| Crystal | Symmetry | Method | Remark | Maximum zone-center phonon frequency (no LO-TO splitting) [cm-1] |
|---|---|---|---|---|
| Ga2MnH6 | R-3, rhombohedral | ML-r2SCAN+rVV10 | without LO-TO splitting | 2095 |
| YSc2HfS6 | R3, rhombohedral | ML-r²SCAN | without LO-TO splitting | 348 |
| Ba3IrO5 | I4/mmm, tetragonal | ML-r²SCAN | without LO-TO splitting | 677 |
| MgSiHg5Te8 | P21/c, monoclinic | ML-r²SCAN | without LO-TO splitting | 371 |
| Ba2AcNbO6 | Fmm2 | ML-r²SCAN | without LO-TO splitting | 760 |
| Ba4Al2Ga2W3O18 | Ibam, orthorhombic | ML-r2SCAN+U | without LO-TO splitting | 880 |
| Mg3SeO6 | R-3, rhombohedral | ML-r²SCAN | without LO-TO splitting | 770 |
| Sr6Ru2ON6 | R-3, rhombohedral | ML-PBEsol+U | without LO-TO splitting | 727 |
| ordered GeSe0.875S0.125 | P-1, triclinic | ML-r2SCAN+rVV10 | without LO-TO splitting | 282 |
| K2LaYb4Fe3Cu6O16 | P21/c, monoclinic | ML-r2SCAN+U | without LO-TO splitting | 729 |
| Ni2ZrTiO6 | I-4m2 | ML-HSE | without LO-TO splitting | 763 |
| KLaS2 (potassium lanthanum sulfide) | R-3m, rhombohedral | ML-r2SCAN+rVV10 | without LO-TO splitting | 251 |
| La6InGaO12 | P-1, triclinic | ML-r2SCAN+rVV10 | without LO-TO splitting | 628 |
| C8H24N7Ta | Cmce | ML-r²SCAN | without LO-TO splitting | 3493 |
| DyCoIn | F-43m | ML-r²SCAN | without LO-TO splitting | 175 |
| Ca5LaCo2H19 | P1, triclinic | ML-r²SCAN | without LO-TO splitting | 1817 |
| RuInGa2 | P1, triclinic | ML-r²SCAN | without LO-TO splitting | 292 |
| Cu8CoGa7O16 | P1, triclinic | ML-r²SCAN | without LO-TO splitting | 719 |
| Mg2ZrTiPb2O8 | P21/c | ML-r2SCAN+U | without LO-TO splitting | 753 |
| Y7Ag8LuO16 | Cm, monoclinic | ML-B3LYP | without LO-TO splitting | 637 |
| CaBiO2Br | P21/m, monoclinic | ML-r²SCAN | without LO-TO splitting | 567 |
| Sc4MnPt5 | P4/mmm, tetragonal | ML-r²SCAN | without LO-TO splitting | 253 |
| Dy2Cu(SeO4)2(TeO3)2 | P-1, triclinic | ML-r²SCAN | without LO-TO splitting | 955 |
| Hf3Ni4Sb2As2 | P21, monoclinic | ML-HSEsol | without LO-TO splitting | 266 |
| Rb2NiTiO4 | P23 | ML-r²SCAN | without LO-TO splitting | 827 |
| SrCaMgSbAs | Cmc21 | ML-r2SCAN+rVV10 | without LO-TO splitting | 279 |
| V2O5 (vanadia) | Pmmn, orthorhombic | ML-r2SCAN+U | without LO-TO splitting | 1068 |
| Ba5Bi2Cl6O5 | R3m, rhombohedral | ML-r2SCAN+rVV10 | without LO-TO splitting | 571 |
| Sr6Np3Cr5GeO23 | P-1, triclinic | ML-r2SCAN+U | without LO-TO splitting | 775 |
| Na2MnCr2O6 | P21, monoclinic | ML-r²SCAN | without LO-TO splitting | 661 |
| Ta2NbRh | Ama2, orthorhombic | ML-r²SCAN | without LO-TO splitting | 279 |
| Ba3YCoO6 | R-3c, rhombohedral | ML-r2SCAN+U | without LO-TO splitting | 539 |